Surrogate-model predictions

formula & functional & work of separation [J/m²] \\
\hline
hexagonal Ti$_5$Si$_3$(10-11) with a hexagonal Zn(0001) overlayer & ML-estimated r2SCAN+rVV10 & 2.78 \\